Approximate values from a learned model (not calculations):

With ML-r²SCAN, we obtain for melt-quenched amorphous Fe₀.₇₉P₀.₁₅Mo₀.₀₆ (remark: a learned potential made the glass) a formation energy of -0.03 eV/atom. Calculations on glassy silicon boron oxynitride (Si₀.₇₇B₀.₂₃O₁.₃₂₅N₀.₃₇₄) with ML-r2SCAN+rVV10 (remark: a learned potential made the glass) yield a formation energy of -2.38 eV/atom. Calculations on glassy Sr₀.₆₄P₀.₃₆Ox with ML-r2SCAN+rVV10 (remark: a learned potential made the glass) yield a formation energy of -3.07 eV/atom. With ML-r2SCAN+rVV10, we obtain for glassy Ge₀.₃₉Te₀.₃₅Sn₀.₁₅As₀.₁₁ (remark: a learned potential made the glass) a formation energy of 0.03 eV/atom. Calculations on amorphous Si52N48 at 2.488 g/cm³ with ML-r2SCAN+rVV10 (remark: a learned potential made the glass) yield a formation energy of -0.76 eV/atom. Calculations on glassy Hf₀.₃₆Ta₀.₃₄Al₀.₂Nb₀.₁Ox with ML-r2SCAN+rVV10 (remark: a learned potential made the glass) yield a formation energy of -3.29 eV/atom. Calculations on glassy Ti₀.₇₄La₀.₁₅Ge₀.₁₁Ox with ML-r2SCAN+rVV10 (remark: a learned potential made the glass) yield a formation energy of -3.23 eV/atom. With ML-r2SCAN+rVV10, we obtain for amorphous Si22Ag19As59 (remark: a learned potential made the glass) a formation energy of 0.07 eV/atom.